About these data: all values are estimated by a machine-learned model of the named method and are neither calculated nor measured. Some random noise has been added.

The table lists the surrogate r2SCAN meta-GGA best-site segregation energy for one Mo atom in an interstitial position at the interface between Sb and Si(110) (remark: an idealized interface) as about -0.52 eV.
For the dopant-decorated vacancy Sb2V in diamond cubic Si (Fd-3m) after capturing S at an interstitial site, the incremental binding energy (separate cluster and interstitial minus the combined complex, all neutral) at the surrogate HSE06 hybrid DFT level of theory is about 3.35 eV.
The surrogate HSE06 hybrid DFT incremental binding energy (separate cluster and interstitial minus the combined complex, all neutral) for a vacant site bordered by one Sn in substitutional positions in diamond cubic Si after capturing one Co atom in an interstitial position is 3.3 eV.
Result for the Ti(0001)-on-WC-ended W₂C(110) interface carrying 8.8 atoms of S per square nanometre (remark: not checked against measurements), surrogate r2SCAN meta-GGA level, relaxed separation work: 2.6 J/m^2.
Evaluating the attachment energy (one extra neutral interstitial joining a neutral cluster, positive if bound) for the Al2V cluster in diamond cubic Si (Fd-3m) with one Zn atom in an interstitial position attached with surrogate HSE06 hybrid DFT gives about 3.3 eV.
Question: For the Ag(111)/Mo-ended Mo₃Si(001) junction incorporating 4.2 N atoms per square nanometre (remark: this method has passed no lab check, and failed one on pairs that react), what is the relaxed separation work (lower of the values for leaving the impurity on the film or on the substrate) in surrogate r2SCAN+rVV10? Answer: about 1.5 J/m^2.
The surrogate HSE06 hybrid DFT result for the binding energy (positive if they attract) (between neutral defects) of the Ta$_{Ca}$-V$_{F}$ complex in fluorite CaF$_{2}$ is -1.1 eV.
Our surrogate HSE06 hybrid DFT estimate of the binding energy of the complex (isolated defects minus complex) for neutral defects for interstitial Au next to interstitial Pd in zinc-blende SiGe (F-43m, an ordered alloy) is about 1.3 eV.
The surrogate r2SCAN+rVV10 functional places the relaxed work of separation (impurity left on the energetically preferred surface) for a film of Cu(001) on Mo₂C(111) with F at a coverage of 0.38 ML at the interface (remark: this method has passed no lab check, and failed one on pairs that react) at about 1.2 J/m^2.
Next is one Cl atom in an interstitial position sitting between the Al₀.₈Y₀.₂O₁.₅ film and the Ge(001) surface (remark: an idealized interface; a learned potential made the glass), where surrogate r2SCAN meta-GGA puts the segregation energy at -3.90 eV.
Within the surrogate HSE06 hybrid DFT approximation, the Eb for neutral defects (energy cost of separating the pair) for a Re dopant on a Be site adjacent to an interstitial W atom in bromellite (BeO) takes the value about 1.77 eV.
Evaluating the Eb (neutral defects, energy released on pairing) for N on Ge's site next to interstitial Zn in diamond-cubic Ge (Fd-3m) with surrogate HSE06 hybrid DFT gives 2.99 eV.
Result for the Se_Si–Fe_i center in zinc-blende SiGe (long-range-ordered alloy), surrogate HSE06 hybrid DFT level, binding energy (energy cost of separating the pair) for neutral defects: 0.65 eV.
Entry for C substituting for Si at the interface that SiGe(110) forms with Zr₂Si (remark: an idealized interface): surrogate r2SCAN meta-GGA bulk-to-interface transfer energy (dopant energy at the best interface site minus that in the semiconductor) = -2.0 eV.
Within the surrogate r2SCAN meta-GGA approximation, the segregation energy per dopant atom for the WSi₂/Ge(110) interface with substitutional As (remark: an idealized interface) takes the value about -1.02 eV.
We consider the Cr interstitial at the interface between V₃Si and SiGe(001) (remark: an idealized interface), for which the surrogate r2SCAN meta-GGA segregation energy (dopant energy at the best interface site minus that inside the semiconductor) is -2.80 eV.
In the surrogate r2SCAN meta-GGA description of Rh(111) bonded to LaAlO₃(101̄0) with 8.6 atoms/nm² of C in between (remark: not checked against measurements), the work of separation (relaxed separated slabs minus the joined interface, per unit area, with the impurity on its preferred side) is 0.7 J/m^2.
